Values estimated by a neural network for real and hypothetical materials

ML-r²SCAN run on Lu₃NbO₇ (P1̄, #2) finished: conduction-band effective mass = 2.8 m_e
ML-r2SCAN+U+rVV10 run on RbCa2Cl5 (Cmcm) finished: conduction-band effective mass = 0.58 m_e
ML-r2SCAN+rVV10 run on Rb2SeVTe4 (Fddd) finished: conduction-band effective mass = 1.86 m_e
ML-r²SCAN run on cesium tetrathioantimonate (Cs₃SbS₄) (I4̄2m, #121) finished: conduction-band effective mass = 1.05 m_e